- I-42d CuAlSe2(110) on R-3m Sb2Te3(0001): ML-r²SCAN+rVV10 with HSE06 band edges valence offset (film less substrate) -0.63 eV
- Fm-3m NaBr(100) on Fd-3m Si(111), fit 2: ML-r²SCAN+rVV10 with HSE06 band edges valence offset (film less substrate) -3.30 eV
- Fm-3m Rb2TeCl6(110) on Pm-3m SrTiO3(100): ML-r²SCAN+rVV10 with HSE06 band edges valence offset (film less substrate) -0.08 eV
- Ia-3 Lu2O3(110) on P2/c InNbO4(110): ML-r²SCAN+rVV10 with HSE06 band edges valence offset (film less substrate) 0.50 eV
- F-43m ZnTe(110) on R-3m Sr3P2O8(0001): ML-r²SCAN+rVV10 with HSE06 band edges valence offset (film less substrate) 0.47 eV
- 6H SiC(10-10) on Fm-3m GeTe(100): ML-r²SCAN+rVV10 with HSE06 band edges valence offset (film less substrate) -1.88 eV
- I-42m Ag2ZnSnS4(001) on P-3m1 MgI2(0001): ML-r²SCAN+rVV10 with HSE06 band edges valence offset (film less substrate) 1.70 eV
- P3121 Te(10-10) on Pn-3m SiC2N4(111): ML-r²SCAN+rVV10 with HSE06 band edges valence offset (film less substrate) 1.94 eV
- P3221 SiO2(01-11) on Immm Sr2PdO3(101): ML-r²SCAN+rVV10 with HSE06 band edges valence offset (film less substrate) -3.67 eV
- F-43m ZnS(110) on R3m CsGeI3(11-20): ML-r²SCAN+rVV10 with HSE06 band edges valence offset (film less substrate) -1.03 eV
- P4/nmm SnO(001) on F-43m ZnSe(110): ML-r²SCAN+rVV10 with HSE06 band edges valence offset (film less substrate) 1.06 eV
- P21/c La2SiO5(100) on Ia-3 In2O3(100): ML-r²SCAN+rVV10 with HSE06 band edges valence offset (film less substrate) 0.06 eV
- Cmce LaOS(201) on P4mm BaTiO3(100): ML-r²SCAN+rVV10 with HSE06 band edges valence offset (film less substrate) 2.42 eV
- Fm-3m KI(100) on P21/c ZrO2(11-1): ML-r²SCAN+rVV10 with HSE06 band edges valence offset (film less substrate) 1.32 eV
- P-31m CaSb2O6(10-11) on I4/mmm Ba4As2O(001): ML-r²SCAN+rVV10 with HSE06 band edges valence offset (film less substrate) -3.99 eV
- R-3m GeSb2Te4(0001) on F-43m GaAs(111)B, fit 2: ML-r²SCAN+rVV10 with HSE06 band edges valence offset (film less substrate) -0.36 eV